# Learned estimates of DFT results for known or invented materials (not simulated directly)

Gd7Ga21Ni2S40 [C2/m] | ML-DFT-HSE06 | estimated VBM–CBM gap: 1.75 eV